Estimates for ideal, clean interfaces

D019 Ti3Al (10-10) deposited on hexagonal Pm (0001)
functional: ML-r²SCAN+rVV10
work of separation: 2.86 J/m²

Fm-3m ThSe(100) on Pnma SrNbO3(010)
functional: ML-r²SCAN+rVV10
work of separation: 2.18 J/m²